Machine-learning estimates, not calculations

Crystal & Case & Theory & Remark & Result \\
\hline
monoclinic HfO2 & complex of a Be_Hf substitution and a Ta_Hf substitution & ML-estimated HSE06 & shallow levels aren't counted & thermodynamic -2/-3 level above the valence band 5.54 eV \\
4H-SiC & first-neighbour pair formed by N substituting for Si and the Mn_i defect & surrogate HSE06 & - & binding energy (positive if they attract) (N_Si(+1) + Mn_i(+2) → N_Si–Mn_i(+3)) 0.52 eV \\